Machine-learning estimates

Task: estimate the ML-r2SCAN result for hexagonal PtMnSi (#189).
Answer: √⟨v_F²⟩ 4.37 ×10⁵ m/s

Task: estimate the ML-r2SCAN result for tetragonal Pt2NbTi (#123).
Answer: √⟨v_F²⟩ 5.92 ×10⁵ m/s

Q: What does ML-r2SCAN give for monoclinic Au2RhCa8 (#12)?
A: The √⟨v_F²⟩ is 3.62 ×10⁵ m/s.

Q: What does ML-r2SCAN give for cubic GaPt7 (#225)?
A: The √⟨v_F²⟩ is 3.70 ×10⁵ m/s.